Neural-network predictions for real and hypothetical materials (not first-principles results):

ML-r2SCAN meta-GGA gives the (102) surface of SbVO5 (space group P21/c) (from the bulk band edges) an ionization energy of 9.23 eV.
ML-r2SCAN meta-GGA predicts that the (1 1 -1) facet of Sr2P2O7 (space group C2/m, no. 12) (from the bulk band edges) has an ionization energy of 6.75 eV.
ML-r2SCAN meta-GGA predicts that the (0001) facet of Y2Se3 (space group R-3, no. 148) (from the bulk band edges) has an ionization energy of 5.18 eV.
ML-HSE06 hybrid DFT predicts that the (11-20) facet of AlN (space group P63mc, no. 186) (from the bulk band edges) has an ionization energy of 6.70 eV.
ML-r²SCAN+rVV10 predicts that the (0 1 0) facet of Cs3DyAs2S8 (space group C2/c, no. 15) (from the bulk band edges) (remark: 4f levels left out) has an ionization energy of 4.81 eV.
ML-r2SCAN meta-GGA gives the (1 1 -2) facet of C26H18N4 (space group P-1, no. 2) (from the bulk band edges) an ionization energy of 5.50 eV.
ML-r2SCAN meta-GGA gives the (1 -1 0) facet of CaGe(AsO4)2 (space group P1, no. 1) (from the bulk band edges) an ionization energy of 8.32 eV.
ML-r2SCAN meta-GGA gives the (0 1 -4) facet of Gd2SiO4(CO3) (space group P-1, no. 2) (from the bulk band edges) an ionization energy of 7.22 eV.
ML-HSE06 hybrid DFT predicts that the (101) surface of C13H19NO5 (space group P21) (from the bulk band edges) has an ionization energy of 6.54 eV.
ML-r2SCAN meta-GGA gives the (2 1 -2) facet of Ta2VO7F (space group P-1, no. 2) (from the bulk band edges) an ionization energy of 8.75 eV.
ML-r2SCAN meta-GGA predicts that the (2 0 -1) facet of Ba2Pt(PO4)2 (space group C2/m, no. 12) (from the bulk band edges) has an ionization energy of 4.21 eV.
ML-HSE06 hybrid DFT gives the (1 0 2) facet of CaBe4CN2 (space group Amm2, no. 38) (from the bulk band edges) an ionization energy of 3.95 eV.
ML-HSE06 hybrid DFT predicts that the (001) surface of CsRbSiTeSe2 (space group C2/m) (from the bulk band edges) has an ionization energy of 4.61 eV.
ML-r2SCAN meta-GGA gives the (20-1) surface of La3ONSe2 (space group C2/m) (from the bulk band edges) an ionization energy of 4.94 eV.
ML-r2SCAN meta-GGA predicts that the (0001) surface of Ca2MgHgS4O16 (space group P-3m1) (from the bulk band edges) has an ionization energy of 7.58 eV.
ML-HSE06 hybrid DFT predicts that the (10-14) facet of SrMnO3 (space group R-3m, no. 166) (from the bulk band edges) has an ionization energy of 7.24 eV.
ML-HSE06 hybrid DFT predicts that the (10-10) facet of LiVSe2 (space group P63/mmc, no. 194) (from the bulk band edges) has an ionization energy of 5.26 eV.
ML-HSE06 hybrid DFT gives the (1 1 0) facet of MgNi3O4 (space group Pm-3m, no. 221) (from the bulk band edges) an ionization energy of 6.02 eV.
ML-r2SCAN meta-GGA predicts that the (10-12) facet of CaHfNb2O8 (space group P-3m1, no. 164) (from the bulk band edges) has an ionization energy of 8.00 eV.
ML-r²SCAN+rVV10 gives the (21-34) facet of Co(ClO4)2 (space group R-3, no. 148) (from the bulk band edges) an ionization energy of 8.31 eV.
ML-r²SCAN+U predicts that the (1 0 -1) facet of CuMgF4 (space group P21/c, no. 14) (from the bulk band edges) has an ionization energy of 8.10 eV.
ML-HSE06 hybrid DFT predicts that the (0 1 -1) facet of NiScCr2O8·2H2O (space group P-1, no. 2) (from the bulk band edges) has an ionization energy of 7.87 eV.
ML-r2SCAN meta-GGA predicts that the (2 0 1) facet of Mg2ZnN2 (space group C2/m, no. 12) (from the bulk band edges) has an ionization energy of 3.93 eV.
ML-HSE06 hybrid DFT gives the (0 1 0) facet of ZrTaO4 (space group C2/m, no. 12) (from the bulk band edges) an ionization energy of 3.70 eV.